Please note that all values here are machine-learned estimates of the indicated method's results, not actual calculations or measurements. Some random noise has been added.

Note that the surrogate r2SCAN work of separation for Nb(110)/A-type sesquioxide-type La2O3(0001) with Mn at 1/4 monolayer coverage between film and substrate (remark: not checked against measurements) is 1.5 J/m2.
What does surrogate r2SCAN+rVV10 give for the work of separation of Tl(0001) on rock salt-type ZrC(001) with 9.9e14 atoms/cm² of O where the two meet (remark: this method has passed no lab check, and failed one on pairs that react)? 0.7 J/m2.
The surrogate r2SCAN functional places the relaxed film-substrate work of separation for an interface holding O impurities at 8.6e14 cm⁻² between NiAl(110) and TaN(110) (rock salt structure) (remark: not checked against measurements) at 0.13 J/m².
The relaxed separation energy per unit area that surrogate r2SCAN assigns to W(110) on baddeleyite-type HfO2(-111) with S at an areal density of 9.2 nm^-2 where the two meet (remark: not checked against measurements) is 0.2 J/m².
The surrogate r2SCAN+rVV10 data give the relaxed separation energy per unit area for Fe(110) bonded to ZnF2(110) (rutile structure) with P impurities at 1.1e15 cm⁻² in between (remark: this method failed a lab check: a work of adhesion's change between two substrates) as 0.5 J/m2.
Here the relaxed work of adhesion for CoAl(110) bonded to MoB2(01-12) (rhombohedral MoB2 structure) with 4.6e14 B atoms per square centimetre in between (remark: not checked against measurements) is given by surrogate r2SCAN as about 3.12 J/m2.
In the surrogate r2SCAN+rVV10 description of the Cd(0001)/V-ended SrVO3(001) (cubic perovskite structure) boundary decorated with 1.3e15 Cl atoms per square centimetre (remark: this method has passed no lab check, and failed one on pairs that react), the relaxed work of separation (cost per unit area of detaching the film, with the impurity on the more favourable face) is 1.22 J/m².
What does surrogate r2SCAN+rVV10 give for the relaxed work of adhesion of Os(0001) on TiSi2(010) (C54 structure) with 13.5 atoms of B per square nanometre trapped beneath the film (remark: this method has passed no lab check, and failed one on pairs that react)? 4.4 J/m².
The surrogate r2SCAN+rVV10 prediction for the relaxed adhesion energy (work per area to split the interface, minimized over which surface keeps the impurity) of In(101)/C-ended WC(0001) (tungsten carbide structure) with Ti at a coverage of 0.29 ML between film and substrate (remark: this method has passed no lab check, and failed one on pairs that react) is 2.1 J/m².
Checked the surrogate r2SCAN impurity-modified work of separation for a layer of TiN(001) on a substrate of WB(112) (α-MoB structure) with 2.6e14 Al atoms per square centimetre sandwiched between them (remark: not checked against measurements) and got about 0.72 J/m2.
For the relaxed interfacial work of separation of an overlayer of Ag(111) on rock salt-type ZrN(001) with F at a coverage of 0.20 ML at the buried interface (remark: this method has passed no lab check, and failed one on pairs that react), surrogate r2SCAN+rVV10 yields 1.0 J/m².
In surrogate r2SCAN+rVV10, the impurity-modified work of separation associated with Ir(111) on B-ended TiB2(0001) (aluminium diboride structure) with F at an areal density of 12.6 nm^-2 between them (remark: this method has passed no lab check, and failed one on pairs that react) is 0.7 J/m².
Our surrogate r2SCAN estimate of the relaxed separation energy per unit area for Ni2Si(210) (Co2Si structure) coated with Fe(110), with 0.73 ML of S at the boundary (remark: not checked against measurements) is 0.6 J/m².
Checked the surrogate r2SCAN relaxed interfacial work of separation for Bi(0001) on GaN(10-10) (wurtzite structure) with 2.3e14 Si atoms per square centimetre trapped beneath the film (remark: not checked against measurements) and got about 0.6 J/m2.
Surrogate r2SCAN+rVV10 interfacial work of separation for the Co(0001)-on-Ti-ended tetragonal perovskite-type PbTiO3(100) interface carrying 7.7 atoms of H per square nanometre (remark: this method failed a lab check: a work of adhesion's change between two substrates): 1.1 J/m2.
Our surrogate r2SCAN estimate of the relaxed work of adhesion for the Na(110)/Al2O3(0001) (corundum structure) interface after the addition of 4.1e14 atoms/cm² of H (remark: not checked against measurements) is 1.6 J/m².
Q: What is the surrogate r2SCAN relaxed adhesion energy (work per area to split the interface, minimized over which surface keeps the impurity) for Pd(001) on Sr-ended SrSnO3(010) (orthorhombic perovskite structure) with Mg at a coverage of 1/4 ML between them (remark: not checked against measurements)? A: 1.3 J/m².
Applied to the Ag(001)/ZrO2(001) (tetragonal zirconia structure) interface with an amount of Cl equivalent to 0.75 ML (remark: not checked against measurements), surrogate r2SCAN gives the work of adhesion (energy per area to part the interface into relaxed surfaces, leaving the impurity where the energy is lower) as 0.07 J/m².
